Surrogate-model predictions

At the surrogate r²SCAN+rVV10 level, Ni(111) on NaF(110) (rock salt structure) (remark: this method failed a lab check: a work of adhesion's change between two substrates) shows a work of separation W_sep of 0.6 J m-2.